ML estimates for real and hypothetical materials (not first-principles results):

ML-hybrid DFT (HSE06) gives the Y(i) defect in ZrY2O5 (space group Cmcm, #63) (remark: further charges may be stable) a transition level above valence band (+1/0) of 5.32 eV.
ML-DFT (r2SCAN) gives Ti2ReWRh2Al2 (space group P-4m2) a formation energy of -0.69 eV/atom.
ML-r2SCAN and r2SCAN+rVV10 gives HfGeTe4 (space group Cmc21, #36) an electronic permittivity of 13.3.
ML-DFT (r2SCAN) predicts that amorphous Ta82Te11Ga7 oxide (remark: a learned potential made the glass) has a static dielectric constant of 18.1.
ML-r2SCAN+rVV10 predicts that the SnZr3O8(11-1) surface (space group P2, #3) has a surface energy of 1.61 J/m2.
ML-r2SCAN with HSE06 band edges predicts that the VP/β-Ga2O3(010) interface (remark: this method failed a lab check) has an electron barrier of 0.44 eV.
ML-r2SCAN with HSE06's shift gives Ba-Hf-O-N glass (cation ratio Ba:Hf = 54:46, N/(N+O) = 0.11) (remark: a learned potential made the glass; this method failed a lab check) an estimated Tauc gap of 3.93 eV.
ML-r2SCAN with HSE06's shift predicts that amorphous Hf89Lu11 oxynitride with 10% N (remark: a learned potential made the glass; this method failed a lab check) has an estimated Tauc gap of 4.35 eV.
an ML model of a learned potential predicts that amorphous Sb8Ga12S54Te26 has a density of 4.08 g/cm³.
ML-DFT-PBEsol predicts that the Pd8Sc(114) surface (space group I4/mmm, #139) has a work function of 4.94 eV.
ML-DFT (r2SCAN) predicts that Ga0.46Si0.35Zn0.19Ox glass (remark: a learned potential made the glass) has a static dielectric constant of 8.3.
ML-DFT (r2SCAN) gives Gd12Ta3PO28 (space group C2/m) a formation energy of -3.56 eV/atom.